amorphous Al40Si26Sr23Ti11 oxide by an ML model of a learned potential -> density 3.2 g/cm³